1. CuGaO2(01-12) [R-3m] on BaS(100) [Fm-3m]: ML-r2SCAN+rVV10 interface dipole 1.38 eV
2. RuSi(100) [P213] on GaPO4(10-12) [P3121], coincidence cell 2: ML-r2SCAN+rVV10 interface dipole -1.70 eV
3. SiC2N4(111) [Pn-3m] on CaGeN2(001) [I-42d]: ML-r2SCAN+rVV10 interface dipole 0.53 eV
4. Fm-3m Al(111) on Fm-3m SrF2(110): ML-r2SCAN+rVV10 interface dipole 2.26 eV
5. Ni3Ge(110) [Pm-3m] on SiO2(10-10) [P3221]: ML-r2SCAN+rVV10 interface dipole -2.25 eV
6. P31c Si3N4(10-10) on I4/mmm RbAgO(101): ML-r2SCAN+rVV10 interface dipole 3.49 eV
7. YSi2(001) [I41/amd] on P2Te3(201) [C2/m]: ML-r2SCAN+rVV10 interface dipole 0.00 eV
8. Al2O3(0001) [R-3c] on Ta2O5(110) [C2/c]: ML-r2SCAN+rVV10 interface dipole -0.25 eV
9. IrO2(101) [P42/mnm] on CrBr3(0001) [R-3]: ML-r2SCAN+rVV10 interface dipole 0.18 eV
10. Ga4GeO8(001) [C2/m] on BP(111)B [F-43m]: ML-r2SCAN+rVV10 interface dipole 0.00 eV
11. Mg2Sn(110) [Fm-3m] on La4Ti3O12(10-14) [R-3]: ML-r2SCAN+rVV10 interface dipole 1.40 eV
12. MgAl2O4(111) [Fd-3m] on ZrO2(001) [P42/nmc]: ML-r2SCAN+rVV10 interface dipole -2.12 eV
13. NbAs2(20-1) [C2/m] on Ge2As2Te5(0001) [P-3m1]: ML-r2SCAN+rVV10 interface dipole 0.59 eV
14. F-43m TiPtGe(100) on P4mm PbTiO3(100): ML-r2SCAN+rVV10 interface dipole 0.93 eV
15. Ca2Ge(100) [Pnma] on Xe(111) [Fm-3m], coincidence cell 2: ML-r2SCAN+rVV10 interface dipole 0.71 eV
16. Li3Sb(110) [Fm-3m] on RuSb2(010) [Pnnm]: ML-r2SCAN+rVV10 interface dipole -0.65 eV